Surrogate-model predictions

Task: estimate the estimated r2SCAN+rVV10 result for the monoclinic Ir4Si5 (001)/rhombohedral RbHoS2 (0001) interface (remark: this method failed a lab check: work of separation).
Answer: work of separation per unit area 0.34 J m⁻²

Q: What does estimated r2SCAN+rVV10 give for the cubic LaMg (100)/cubic BaZrO3 (100) interface (remark: this method failed a lab check: work of separation)?
A: The work of separation per unit area is 1.4 J m⁻².

Task: estimate the estimated r2SCAN+rVV10 result for Im-3 IrAs3(110) on R-3c GaF3(10-14).
Answer: work of separation per unit area 0.79 J m⁻²

Q: What does estimated r2SCAN+rVV10 give for Sr(111) on CaO(001) (rock salt structure) (remark: this method failed a lab check: a work of adhesion's change between two substrates)?
A: The interface separation energy is 0.36 J m⁻².

Task: estimate the estimated r2SCAN+rVV10 result for the β′-NbRu (101)/perovskite KMgH3 (110) interface (remark: this method failed a lab check: work of separation).
Answer: work of separation per unit area 1.92 J m⁻²

Task: estimate the estimated r2SCAN+rVV10 result for the β-W (100)/cubic SrSe (100) interface (remark: this method failed a lab check: work of separation).
Answer: work of separation per unit area 1.28 J m⁻²

Q: What does estimated r2SCAN+rVV10 give for the cubic CoSi2 (110)/tetragonal Zr2Ni (110) interface?
A: The work of separation per unit area is 4.12 J m⁻².

Q: What does estimated r2SCAN+rVV10 give for the tetragonal TiAl3 (112)/tetragonal Pt3Ge (112) interface?
A: The work of separation per unit area is 3.92 J m⁻².

Task: estimate the estimated r2SCAN+rVV10 result for the cubic C (111)/β-TeO3 (10-11) interface.
Answer: work of separation per unit area 4.23 J m⁻²

Q: What does estimated r2SCAN+rVV10 give for the body-centered tetragonal In (110)/tetragonal AlInAs2 (100) [zincblende (110)] interface (remark: this method failed a lab check: work of separation)?
A: The work of separation per unit area is 0.85 J m⁻².

Task: estimate the estimated r2SCAN+rVV10 result for the monoclinic Co2Al9 (101)/rhombohedral KPrO2 (0001) interface (remark: this method failed a lab check: work of separation).
Answer: work of separation per unit area 0.58 J m⁻²

Task: estimate the estimated r2SCAN+rVV10 result for Ce(001) on ZnO(11−20) (wurtzite structure) (remark: this method failed a lab check: a work of adhesion's change between two substrates).
Answer: interface separation energy 2.42 J m⁻²